P42/nmc HfO2(001) on Fd-3m Pd13Te3(111) | ML-r²SCAN+rVV10 (remark: this method failed a lab check) | ideal work of separation 1.11 J/m²
glassy Ag7Se93 | ML-r²SCAN+rVV10 (remark: a learned potential made the glass) | mass density ρm 4.65 g/cm^3